crystal; symmetry; functional; remark; estimated electronic band gap [eV]
Rb7K2Ba2C4I5; C2/m, no. 12; ML-HSE06; -; 0.04
Li4Ge2SeS2; Cc, no. 9; ML-HSE06; -; 1.54
Ba2SmInTe5; P-4m2, no. 115; ML-HSE06+D3; 4f levels left out; 1.08
Zn2Mn(PO4)2; P-1, no. 2; ML-HSE06; -; 4.42
Na4Hf3MnS6Cl4; C2/c; ML-HSE06; -; 1.44
BaPdVO5; P21/c; ML-HSE06; -; 1.68
Ba2CeTiO6; Fm-3m, no. 225; ML-HSE06; -; 3.91
Ba4Hf2O9; P-1, no. 2; ML-GW (G₀W₀@r2SCAN); -; 5.61